1. ZrFe₃B (310) (space group Pm3̄m, #221): ML-r2SCAN+rVV10 work function Φ 4.07 eV
2. Co-P-Mo-B amorphous alloy (10 at.% P, 9 at.% Mo and 6 at.% B, balance Co): ML-r²SCAN (remark: a learned potential made the glass; the modulus is about 15% above a fully relaxed glass's) modulus of elasticity in tension 166 GPa
3. Se in Pd at 600 K: ML-r²SCAN free energy change per solute atom on segregation from the bulk to grain boundaries -0.73 eV
4. SrSnₓGe₁₋ₓO₃ (x = 0.75)/BiGaₓSc₁₋ₓO₃ (x = 0.25) heterojunction, pseudomorphic on PrScO₃(001): an ML model of a dielectric-dependent hybrid + spin-orbit coupling (remark: this method failed a lab check) ΔE_v (SrSn₀.₇₅Ge₀.₂₅O₃ relative to BiGa₀.₂₅Sc₀.₇₅O₃) -1.29 eV
5. InₓAl₁₋ₓSb (x = 0.0625)/In₀.₅₆₂₅Ga₀.₄₃₇₅P₀.₃₇₅Sb₀.₆₂₅ heterojunction, pseudomorphic on In₀.₈₇₅Al₀.₁₂₅As(001): ML-HSE06 + spin-orbit coupling (remark: this method failed a lab check) ΔE_v (In₀.₀₆₂₅Al₀.₉₃₇₅Sb relative to In₀.₅₆₂₅Ga₀.₄₃₇₅P₀.₃₇₅Sb₀.₆₂₅) -0.11 eV
6. FePt₅ (010) (space group Cmmm, #65): ML-r²SCAN S adsorption energy (r2SCAN) -1.70 eV
7. CuBi2O4 (space group Pnma), (001) surface: an ML model of the study of adsorption in HSE06+D4 (starting from r2SCAN's structures) ΔE_F* (HSE06+D4) 0.89 eV
8. Sr3(PO4)2 (space group R-3m), interstitial H, in the growth that favours it most: ML-r2SCAN with HSE06 band edges (remark: further charges may be stable) defect formation energy at mid-gap 1.81 eV